| Crystal | Symmetry | Case | Theory | Remark | Result |
|---|---|---|---|---|---|
| AsGe₂Zr₂ | Amm2, No. 38 | (100) surface | an ML model of the study of adsorption in HSE06 (starting from r2SCAN's structures) | - | E_ad of S using HSE06 -1.7 eV |
| NdMg3V3Ge3P4O26 | P-1 | - | ML-r2SCAN+U | - | effective mass of a hole (m*_h) 22 m₀ |
| O₃TcZn | Pca2₁, No. 29 | - | ML-DFT-r2SCAN | - | bulk modulus 209 GPa |
| 1L-InSe on a Pt(110) electrode | - | - | ML-r2SCAN+rVV10 with HSE06 band edges | this method failed a lab check | Schottky barrier height for electrons 0.6 eV |
| bilayer of Co(OH)₂ | - | - | ML-r2SCAN+rVV10 | this method failed a lab check | work of separation 0.62 J/m² |
| VRh6Ga5 | Cmmm | (131) surface | ML-DFT-r2SCAN | - | specific surface energy 1.6 J/m² |
| La6InSn2Se3 | C2/m | - | ML-r2SCAN+rVV10 | - | intraband plasma frequency 2.1 eV |
| W₃Mo/amorphous ZrO₂ | - | - | ML-DFT-r2SCAN | a learned potential made the glass | unrelaxed W_sep 3.1 J/m² |